Crystal  Space group  Functional  Result
Al6 Co1 La2 Y2 Zn6  No. 42  ML-DFT-r2SCAN  interband ε2 (5 eV) 7.8
Pr3Zr10Ti9N7  P42/n  ML-DFT-r2SCAN  daylight through a 10 nm film 26 %